AlN (0001) covered by Ca
functional: ML-r²SCAN
interface energy: 1.14 J/m²

FeRh3Sc4 (P4/mmm), V_Fe[0] defect, under iron-rich conditions
functional: ML-r²SCAN
formation energy: 0.28 eV

NbTl3CS18 (P21)
functional: ML-r2SCAN and r2SCAN+rVV10
static dielectric constant: 10.6

Y3Rh2Ga (Immm)
functional: ML-r²SCAN
shear modulus: 33.3 GPa

BaYAuSe3 (Cmcm)
functional: ML-r²SCAN
hole mass: 0.60 m_e

Cu (111)/thortveitite-structured Y2Si2O7 (111) stack
functional: ML-r2SCAN+rVV10 with HSE06 band edges
electron barrier: 2.55 eV

H-terminated diamond (001) covered by ErSb
functional: ML-r2SCAN with HSE06 band edges
remark: this method failed a lab check; 4f levels left out
electron barrier: 4.14 eV

diamond (110) covered by Yb
functional: ML-r²SCAN
interface energy: 3.35 J/m²

Ni (nickel), dilute solid solution of niobium
functional: ML-r²SCAN
heat of solution from its element: -0.56 eV

ScPdSb (F-43m)
functional: ML-GW (G₀W₀@r2SCAN)
predicted band gap: 0.55 eV

a-FeBC (atomic ratio Fe:B:C = 33:42:25, mass density 3.587 g cm⁻³)
functional: ML-r2SCAN+rVV10
remark: a learned potential made the glass
Young's modulus: 571 GPa

KMg12O10F5(110) slab (P4/mmm), from the bulk band edges
functional: ML-HSE
ionization energy: 5.75 eV

amorphous SiO2/HfO2 with a dipole layer of Al oxide (3.6×10¹⁴ cations/cm²)
functional: ML-r²SCAN
remark: a learned potential made the glass; this method failed a lab check; the HfO2 is largely crystalline
threshold shift: 0.200 V

Tb10B2I15 (P1)
functional: ML-r2SCAN+rVV10
formation energy: -1.38 eV per atom

CsK2BO3 (Pmmn)
functional: ML-r2SCAN+rVV10
electron effective mass: 0.49 electron masses

PdBi2/1L HfS2 junction
functional: ML-r2SCAN+rVV10 with HSE06 band edges
remark: this method failed a lab check
electron barrier: 0.24 eV

PdPtGa(100) slab (Pnma)
functional: ML-r²SCAN
work function: 4.65 eV

Zr2YAl3 (P4/mmm)
functional: ML-r²SCAN
formation energy: -0.43 eV per atom

SbO(VO4) (P212121), interchange of one V atom and one Sb atom, charge: 0
functional: ML-r²SCAN
energy to exchange two nearby atoms: 1.45 eV

Bi2Al4O9 (Pbam), (110) surface
functional: ML-r²SCAN
ionization energy: 6.01 eV

Ba2LaAlTe5 (Cmc21), (100) surface, from the bulk band edges
functional: ML-r2SCAN+rVV10
ionization energy: 4.72 eV

Ba2TcB3Pt8Rh4 (P2/m)
functional: ML-r²SCAN
bulk modulus: 178 GPa

ZnMo8O10 (I41md), (100) surface
functional: ML-r²SCAN
work function: 4.05 eV

Al3Zn3Sn (R-3m)
functional: ML-r²SCAN
plasma frequency: 8.17 eV

Be2Cd6As3PH4 (R-3m)
functional: ML-SCAN
predicted band gap: 0.66 eV

BaMg2OsH8 (P42/mmc)
functional: ML-HSE
predicted band gap: 3.35 eV

Cs3La(N3)6 (P-1)
functional: ML-r²SCAN
electronic permittivity by r2SCAN: 2.75

Os3As2S4 (P21)
functional: ML-HSE
predicted band gap: 1.32 eV

Ga3Mo2S7(10-10) slab (P-6)
functional: ML-r²SCAN
ionization energy: 5.34 eV

GdBi7Au8O24 (P4322)
functional: ML-r²SCAN
electronic permittivity by r2SCAN: 6.94

P4SrCa2 (R-3m)
functional: ML-r²SCAN
plasma frequency: 2.60 eV

Rb4Cu3HfO2F10 (P4/mmm)
functional: ML-PBEsol+U
static dielectric constant: 10.9